Surrogate-model predictions

1. Ni(110) deposited on NdGaO$_{3}$(001): ML-estimated r²SCAN+rVV10 (remark: this method failed a lab check: work of separation) work of separation (WoS) 2 J m⁻²
2. MoN(10$\bar{1}$1) deposited on InTe(111): ML-estimated r²SCAN+rVV10 work of separation (WoS) 1.66 J m⁻²
3. YGa$_{2}$(0001) deposited on V$_{6}$Si$_{5}$(011): ML-estimated r²SCAN+rVV10 work of separation (WoS) 2.59 J m⁻²
4. NbSb$_{2}$(10$\bar{1}$) deposited on NbGa$_{3}$(001): ML-estimated r²SCAN+rVV10 work of separation (WoS) 1.75 J m⁻²
5. RbHoS$_{2}$(0001) deposited on AgAuF$_{4}$(112): ML-estimated r²SCAN+rVV10 work of separation (WoS) 0.79 J m⁻²
6. Pa-3 PdSb2(110) on Fm-3m NaI(100): ML-estimated r²SCAN+rVV10 (remark: this method failed a lab check: work of separation) work of separation (WoS) 0.37 J m⁻²
7. P-6m2 WN(0001) on I4/mcm CuAl2(211): ML-estimated r²SCAN+rVV10 work of separation (WoS) 4.89 J m⁻²
8. CuSe$_{2}$(010) deposited on Mn$_{5}$Ge$_{3}$(10$\bar{1}$0): ML-estimated r²SCAN+rVV10 work of separation (WoS) 1.74 J m⁻²
9. P63/mmc Ta2AlC(0001) on P-3m1 BaMg2P2(10-11): ML-estimated r²SCAN+rVV10 (remark: this method failed a lab check: work of separation) work of separation (WoS) 1.88 J m⁻²
10. NbP(101) deposited on Al(111): ML-estimated r²SCAN+rVV10 work of separation (WoS) 2.54 J m⁻²
11. P63/mmc Mg(10-10) on F-43m AgI(111)A: ML-estimated r²SCAN+rVV10 (remark: this method failed a lab check: work of separation) work of separation (WoS) 0.81 J m⁻²
12. NiO(100) deposited on BaZrO$_{3}$(110): ML-estimated r²SCAN+rVV10 work of separation (WoS) 0.97 J m⁻²
13. Fm-3m Co(100) on Pmc21 ScAlN2(100) [wurtzite (11-20)]: ML-estimated r²SCAN+rVV10 (remark: this method failed a lab check: work of separation) work of separation (WoS) 2.45 J m⁻²
14. I-42d CuBSe2(101) on R-3m BaSiF6(11-20): ML-estimated r²SCAN+rVV10 work of separation (WoS) 0.32 J m⁻²
15. CuAu(101) on top of NbN(001): ML-estimated r²SCAN+rVV10 (remark: this method has passed no lab check, and failed one on pairs that react) interfacial cleavage energy 1.83 J m⁻²
16. Gd$_{2}$BiO$_{2}$(103) deposited on Li$_{2}$CN$_{2}$(101): ML-estimated r²SCAN+rVV10 (remark: this method failed a lab check: work of separation) work of separation (WoS) 0.63 J m⁻²
17. Nb(110) deposited on Cs$_{2}$P$_{3}$(001): ML-estimated r²SCAN+rVV10 (remark: this method failed a lab check: work of separation) work of separation (WoS) 0.34 J m⁻²
18. R-3m Bi(0001) on P4/mmm FePt(100): ML-estimated r²SCAN+rVV10 work of separation (WoS) 2.04 J m⁻²
19. CuAlTe$_{2}$(110) deposited on CdSnAs$_{2}$(110): ML-estimated r²SCAN+rVV10 work of separation (WoS) 1.18 J m⁻²
20. Cu(110) deposited on Ta$_{2}$Si(101): ML-estimated r²SCAN+rVV10 work of separation (WoS) 3.79 J m⁻²
21. Be(0001) on top of HfGeO$_{4}$(001): ML-estimated r²SCAN+rVV10 (remark: this method failed a lab check: a work of adhesion's change between two substrates) interfacial cleavage energy 1.28 J m⁻²
22. Fm-3m KCl(100) on P-3m1 HfS2(0001): ML-estimated r²SCAN+rVV10 work of separation (WoS) 0.23 J m⁻²
23. TbMg(110) deposited on TlBiTe$_{2}$(10$\bar{1}$4): ML-estimated r²SCAN+rVV10 (remark: this method failed a lab check: work of separation) work of separation (WoS) 1.74 J m⁻²
24. HfTe$_{2}$(0001) deposited on Ba$_{5}$Nb$_{4}$O$_{15}$(0001): ML-estimated r²SCAN+rVV10 (remark: this method failed a lab check: work of separation) work of separation (WoS) 0.36 J m⁻²